MgGa2SiSb4 [I-42m] / ML-DFT (r2SCAN) / below-gap reflectance 0.33
Al₃OTe₃ [P6₃/m] / ML-r2SCAN+rVV10 / optical reflectivity R at 650 nm 24 %
Mg₂Pt₄La₃ [Pmma] / ML-DFT (r2SCAN) / reflectance at the dip minimum 41 %
S₁₁H₇N [P2₁] / ML-r2SCAN+rVV10 shifted to the HSE06 gap / direct absorption onset at α = 1 μm⁻¹ 3.4 eV